Surrogate-model predictions

{"formula": "Cmc21 MoP2(010) on Pm-3n V3Sn(100)", "xc": "ML-r2SCAN+rVV10", "work of separation [J/m²]": 3.09}
{"formula": "P63/mmc C(0001) on I-42d AgGaTe2(101)", "xc": "ML-r2SCAN+rVV10", "remark": "this method failed a lab check: work of separation", "work of separation [J/m²]": 0.25}
{"formula": "ErMg (100) [Pm-3m] on top of MoS2 (0001) [R3m]", "xc": "ML-r2SCAN+rVV10", "remark": "this method failed a lab check: work of separation", "work of separation [J/m²]": 2.03}
{"formula": "Co(0001) on C-ended Ti3AlC(001) (antiperovskite structure)", "xc": "ML-r2SCAN+rVV10", "remark": "this method has passed no lab check, and failed one on pairs that react", "work of separation [J/m²]": 3.8}
{"formula": "LaSn3 (111) [Pm-3m] on top of PtTe (0001) [R-3m]", "xc": "ML-r2SCAN+rVV10", "work of separation [J/m²]": 1.01}
{"formula": "Co3O4 (100) [Fd-3m] on top of NaBr (100) [Fm-3m]", "xc": "ML-r2SCAN+rVV10", "work of separation [J/m²]": 0.93}
{"formula": "HfC (100) [Fm-3m] on top of LaAlO3 (01-12) [R-3c]", "xc": "ML-r2SCAN+rVV10", "remark": "this method failed a lab check: work of separation", "work of separation [J/m²]": 1.14}
{"formula": "Fm-3m Mg2Si(111) on Fm-3m SnTe(111)", "xc": "ML-r2SCAN+rVV10", "work of separation [J/m²]": 0.82}
{"formula": "InTe (100) [Fm-3m] on top of LuNiSb (100) [F-43m]", "xc": "ML-r2SCAN+rVV10", "remark": "this method failed a lab check: work of separation", "work of separation [J/m²]": 1.71}
{"formula": "Co2MnSn (111) [Fm-3m] on top of Al4C3 (0001) [R-3m]", "xc": "ML-r2SCAN+rVV10", "remark": "this method failed a lab check: work of separation", "work of separation [J/m²]": 2.39}
{"formula": "CoAl (110)/Li2SiO3 (100)", "xc": "ML-r2SCAN+rVV10", "remark": "this method failed a lab check: a work of adhesion's change between two substrates", "work of separation [J/m²]": 0.47}
{"formula": "AgMg(110) on PbF2(111) (fluorite structure)", "xc": "ML-r2SCAN+rVV10", "remark": "this method failed a lab check: a work of adhesion's change between two substrates", "work of separation [J/m²]": 0.98}
{"formula": "NiGe (101) [Pnma] on top of Ni3Sn4 (20-1) [C2/m]", "xc": "ML-r2SCAN+rVV10", "work of separation [J/m²]": 2.39}
{"formula": "R-3m RbSmS2(0001) on R-3m Sb2Te2Se(0001)", "xc": "ML-r2SCAN+rVV10", "work of separation [J/m²]": 0.26}
{"formula": "Hf (10-11) [P63/mmc] on top of Pt2Si (100) [I4/mmm]", "xc": "ML-r2SCAN+rVV10", "work of separation [J/m²]": 4.62}
{"formula": "F-43m GaAs(111)B on Pnma SrSnO3(010)", "xc": "ML-r2SCAN+rVV10", "work of separation [J/m²]": 1.47}